Estimates, from a fitted model

# ML-estimated volume per atom [Å³]
YbNaMgWO6 | 11.43
Cu3Sr6P5 | 24.1
HgZnCs4GeSe6 | 34.7
V6O | 12.68
Re2CrSi9O9 | 14.26
VGePd2 | 14.39
Nd2CuSi4O12 | 13.01
AlRbP2O7 | 13.30
EuK2CO3F3 | 14.89
Sr4NbScO8 | 14.40
TcH4PO4 | 10.36
Ag2C4H8Te | 11.59
SnCoPO4F | 13.04
RhSrBa3O6 | 16.54
Cr6BeI6Cl22 | 27.5
MnNaH2OF4 | 10.79
F6MgSi | 11.46
NiInMnTi | 14.87
TlCl3 | 28.7
HoBa3O4 | 19.01
Y2Li3Sb3O12 | 11.56
W3Mo3Cd3Pm2O21 | 12.63
HgBi2Li4 | 21.7
TiK2Ge3O10 | 14.10